A machine-learned model estimated all of the following values to approximate the stated functional; they are not calculations or measurements. Some random noise has been added.

Checked the ML-HSE06 neutral-state binding energy for substitutional Ni on the Si site and one C atom in place of a host Si atom side by side in Si and got about 0.4 eV.
For reference, the ML-r2SCAN+rVV10 work of separation (relaxed separated slabs minus the joined interface, per unit area, with the impurity on its preferred side) for W(110) in contact with rock salt-type HfN(110) across an interface containing C at an areal density of 8.1 nm^-2 (remark: this method has passed no lab check, and failed one on pairs that react) is 4.2 J/m².
With ML-r2SCAN, the relaxed work of adhesion for TiN(001) bonded to Ta-ended Ta2AlC(0001) (211 MAX structure) with C at a coverage of 0.14 ML in between (remark: not checked against measurements) is 1.78 J/m².
Property: interfacial dopant segregation energy; system: the Cl interstitial at the interface that Si(110) forms with Ti3Pd5 (relaxed from COD 1522190) (remark: an idealized interface); ML-r2SCAN value: -3.1 eV.
The ML-r2SCAN result for the best-site segregation energy of interstitial Li at the Si(111) face beneath a layer of Mo (remark: an idealized interface) is -0.2 eV.
Evaluating the dopant segregation energy (best interface site relative to the semiconductor interior, negative if the interface is preferred) for Te on the Si sublattice at an interface site in the CuAl2/Si(001) stack (remark: an idealized interface) with ML-r2SCAN gives -2.17 eV.
The ML-HSE06 functional places the capture energy (drop in energy on adding one neutral interstitial to the neutral cluster) for a single N interstitial bound to a monovacancy with two In substituted in its first shell in silicon at 3.7 eV.
The predicted interfacial work of separation (both surfaces relaxed, impurity retained by the one that binds it more strongly) for In(101) in contact with aluminium diboride-type MgB2(10-11) across an interface containing 11.9 atoms of S per square nanometre (remark: not checked against measurements), using ML-r2SCAN, is about 1.3 J/m2.
The table lists the ML-r2SCAN relaxed work of separation for the Cu3Au(111)/AlF3(10-10) (rhombohedral trifluoride structure) interface with 3.3e14 atoms/cm² of H (remark: not checked against measurements) as 0.04 J/m².
System: Cr(110) on C-ended WC(0001) (tungsten carbide structure) with H at an areal density of 6.8 nm^-2 trapped beneath the film (remark: not checked against measurements); functional: ML-r2SCAN; relaxed separation work: 6.1 J/m².
Going by ML-r2SCAN+rVV10, the relaxed work of separation (impurity left on the energetically preferred surface) for the W(110)/monazite-type LaPO4(010) boundary decorated with 7.0e14 atoms/cm² of Cl (remark: this method failed a lab check: a work of adhesion's change between two substrates) should be about 0.61 J/m².
In ML-HSE06, the defect-defect binding energy associated with a substitutional Pd atom immediately neighbouring Sr occupying one Si site in silicon (remark: all defects neutral) is about 2.2 eV.
